Estimates, from a fitted model

For each compound: ML-estimated formation enthalpy [eV per atom]; ML-estimated bulk modulus [GPa]; ML-estimated coefficient of thermal conductivity [W/(m K)]; ML-estimated highest zone-center phonon frequency [cm^-1]
LuMo₆O₈: -1.96, 176, 4.66, 684
V3W: -0.05, 199, 45.2, 289
cubic Ta₃.₈₉Ga₀.₁₁ (Pm3̄n, cubic): -0.04, 211, 15.9, 230
hexagonal Ca₀.₉₆Eu₀.₀₄Br₃.₁ (P6₃/mcm, hexagonal): -1.82, 15.3, 0.85, 230
MgTiS₃: -1.51, 68, 1.89, 394
BaS₃F: -1.68, 26.6, 1.09, 581
CaH₁₂Se₂O₉: -1.12, 24.2, 1.03, 2824
NaAgS: -0.70, 44.8, 0.92, 239